Machine-learning estimates, not calculations

crystal  space group  system  method  remark  result
2H-tungsten disulphide  P63/mmc, #194  copper–rhenium complex (Cu_i–Re_W)  ML-estimated hybrid DFT (HSE06)  -  E_bind for neutral defects (positive if bound) 0.66 eV
monoclinic zirconium oxide  -  lithium–vacancy complex (Li_i–V_O)  ML-estimated hybrid DFT (HSE06)  -  E_bind for EF at midgap (positive if bound) -0.11 eV
SnO  P4/nmm  As migration by the vacancy mechanism, tetragonal, on O's site, paired with a vacancy of O, charge +1  surrogate DFT (r2SCAN)  -  migration barrier 1.7 eV
ZB indium(III) phosphide  -  vacancy–niobium complex (V_In–Nb_In)  estimated hybrid DFT (HSE06)  -  E_bind for Nb_In⁺² + V_In⁻² ⇌ (Nb_In-V_In)⁰ (positive if bound) 1.49 eV
scandium(III) oxide (Sc2O3)  Ia-3, #206  diffusion of interstitial platinum, bixbyite, q=+2  surrogate DFT (r2SCAN)  -  migration barrier 1.79 eV
anatase TiO2  I41/amd  Y on Ti's site next to interstitial Cr  estimated hybrid DFT (HSE06)  -  E_bind for Y_Ti⁻¹ + Cr_i⁺² ⇌ (Y_Ti-Cr_i)⁺¹ (positive if bound) 0.32 eV
InGaZnO4  P2/m  W on In's site next to Zr on Zn's site, an ordered alloy  estimated hybrid DFT (HSE06)  shallow levels aren't counted  ε(+4/+5) − Ev 1.58 eV
diamond cubic Si  Fd-3m  P on Si's site next to interstitial Fe  estimated hybrid DFT (HSE06)  shallow levels aren't counted  ε(+1/+2) − Ev 0.28 eV
4H-silicon carbide  -  lithium–rhenium complex (Li_i–Re_Si)  ML-hybrid DFT (HSE06)  -  E_bind for Re_Si⁻² + Li_i⁺¹ ⇌ (Re_Si-Li_i)⁻¹ (positive if bound) 1.88 eV
wurtzite zinc(II) oxide  -  iron–gallium complex (Fe_i–Ga_Zn)  surrogate hybrid DFT (HSE06)  shallow levels aren't counted  ε(+2/+3) − Ev 0.8 eV
hexagonal La2O3  P-3m1  F on O's site next to Mn on La's site  surrogate hybrid DFT (HSE06)  shallow levels aren't counted  ε(+1/+2) − Ev 1.52 eV
Cu  Fm-3m  Sb migration by the vacancy mechanism, fcc, on Cu's site, paired with a vacancy of Cu  ML-predicted DFT (r2SCAN)  -  migration barrier 0.82 eV
monoclinic hafnium dioxide  -  copper–fluorine complex (Cu_i–F_O)  ML-predicted hybrid DFT (HSE06)  -  E_bind for neutral defects (positive if bound) 1.45 eV
α-beryllia  -  zinc–niobium complex (Zn_Be–Nb_Be)  ML-hybrid DFT (HSE06)  -  E_bind for neutral defects (positive if bound) 0.46 eV
ZB gallium(III) arsenide  -  gallium–hafnium complex (Ga_i–Hf_Ga)  estimated hybrid DFT (HSE06)  -  E_bind for EF at the CBM (positive if bound) 0.41 eV
zinc-blende SiGe  F-43m  Bi on Si's site next to interstitial Fe, an ordered alloy  ML-estimated hybrid DFT (HSE06)  -  E_bind for neutral defects (positive if bound) 0.16 eV